Neural-network predictions for possibly hypothetical materials

monoclinic NdLa3O6 [Pc, monoclinic]
functional: ML-HSE06 with spin-orbit coupling where it matters, over all directions
mean electron mass: 0.96 m_e

monoclinic Co7Al16Se3S28 [P2_1, monoclinic]
functional: ML-r2SCAN meta-GGA
mean electron mass: 17.5 m_e

rhombohedral PdZnLi2BaF10 [R-3m, rhombohedral]
functional: ML-r2SCAN meta-GGA
mean electron mass: 8.4 m_e

rhombohedral AlBe2KF8 [R-3m, rhombohedral]
functional: ML-r2SCAN meta-GGA
mean electron mass: 0.63 m_e

triclinic ordered Na0.5Li0.5AsS2 [P1, triclinic]
functional: ML-r2SCAN+rVV10
mean electron mass: 0.50 m_e

tetragonal Mg4CsSb2P [P4/mmm, tetragonal]
functional: ML-r2SCAN+rVV10
mean electron mass: 0.34 m_e

rhombohedral In5Sc9S21 [R3, rhombohedral]
functional: ML-r2SCAN meta-GGA
mean electron mass: 1.45 m_e

monoclinic C13H13N5O6 [P2/m, monoclinic]
functional: ML-r2SCAN+rVV10
mean electron mass: 7.1 m_e

orthorhombic Sn3PbO8 [Immm, orthorhombic]
functional: ML-r2SCAN+rVV10
mean electron mass: 0.200 m_e

orthorhombic CuYBaTeS2 [Cmcm, orthorhombic]
functional: ML-r2SCAN+rVV10
mean electron mass: 0.66 m_e

BiN2F3 [P21/m]
functional: ML-r2SCAN+rVV10
mean electron mass: 2.15 m_e

triclinic Ti7MgK3O16 [P1, triclinic]
functional: ML-r2SCAN+U
mean electron mass: 11.8 m_e

monoclinic C16H18Br2O3 [P2_1, monoclinic]
functional: ML-r2SCAN+rVV10
mean electron mass: 8.0 m_e

hexagonal Ba4SbPO [P-6, hexagonal]
functional: ML-r2SCAN+rVV10
mean electron mass: 0.43 m_e

rhombohedral ordered Cs0.5K0.25Rb0.25H [R-3m, rhombohedral]
functional: ML-r2SCAN+rVV10
mean electron mass: 0.52 m_e

monoclinic Ga2Ca3Cl8 [C2/m, monoclinic]
functional: ML-r2SCAN+rVV10
mean electron mass: 1.12 m_e

NiY2O4 [Fd-3m]
functional: ML-r2SCAN meta-GGA
mean electron mass: 1.93 m_e

tetragonal YCeNa2S4 [P4/mmm, tetragonal]
functional: ML-r2SCAN meta-GGA
mean electron mass: 0.80 m_e

orthorhombic Mg2CuLiTe3 [Cmcm, orthorhombic]
functional: ML-r2SCAN meta-GGA
mean electron mass: 0.37 m_e

monoclinic C35H27Nb3O2 [C2, monoclinic]
functional: ML-r2SCAN+rVV10
mean electron mass: 11.7 m_e

hexagonal SnCuLa3S7 [P6_3, hexagonal]
functional: ML-r2SCAN meta-GGA
mean electron mass: 1.30 m_e

hexagonal ZnSrOTe [P6_3mc, hexagonal]
functional: ML-r2SCAN meta-GGA
mean electron mass: 0.202 m_e

orthorhombic Pb2Al3UCa5F27 [Pca2_1, orthorhombic]
functional: ML-r2SCAN+U
mean electron mass: 27.2 m_e

monoclinic C6H4CaN2O5 [P2_1/c, monoclinic]
functional: ML-r2SCAN+rVV10
mean electron mass: 6.4 m_e

CuZn14NiO16 [P4/mmm]
functional: ML-r2SCAN+U
mean electron mass: 1.69 m_e

monoclinic ordered GaSeBr0.5Cl0.5 [Cm, monoclinic]
functional: ML-r2SCAN+rVV10
mean electron mass: 0.32 m_e

monoclinic TiThMgBaO6 [Pc, monoclinic]
functional: ML-r2SCAN meta-GGA
mean electron mass: 5.1 m_e

monoclinic ReMnMgH6 [P2_1/c, monoclinic]
functional: ML-r2SCAN meta-GGA
mean electron mass: 1.40 m_e

monoclinic Al2CdI8 [C2/m, monoclinic]
functional: ML-r2SCAN+rVV10
mean electron mass: 0.83 m_e

rhombohedral ThSr2Ra4O8 [R3m, rhombohedral]
functional: ML-r2SCAN meta-GGA
mean electron mass: 0.53 m_e

CsAcGeS4 [P21/m]
functional: ML-r2SCAN+rVV10, without spin-orbit coupling, over all directions
mean electron mass: 0.97 m_e

tetragonal MnK3H5 [I4/mcm, tetragonal]
functional: ML-r2SCAN meta-GGA
mean electron mass: 3.7 m_e